Estimates from a network trained on simulations for known or invented materials (not first-principles results).

Ni(100)/ML phosphorene contact by ML-r2SCAN+rVV10 with HSE06 band edges (remark: this method failed a lab check) -> Schottky barrier to the conduction band 0.52 eV
Zn4AlLu6KS15 (P2/c), at a temperature of 300 K by ML-r2SCAN+rVV10 -> isotope-pure lattice thermal conductivity (LTC) 1.67 W/m·K